Q: What does ML-r2SCAN+rVV10 give for Cu2CdGeTeSe3 in Cm?
A: The Debye temperature of the mean phonon frequency is 264 K.

Task: estimate the ML-r2SCAN+rVV10 result for Ba2CaSe3 in P-3m1.
Answer: Debye temperature of the mean phonon frequency 219 K

Q: What does ML-r2SCAN+U give for Ag2CoF5 in Pbam?
A: The Debye temperature of the mean phonon frequency is 420 K.

Task: estimate the ML-r2SCAN result for Pb2Fe2OS2F2 in P-31c.
Answer: Debye temperature of the mean phonon frequency 355 K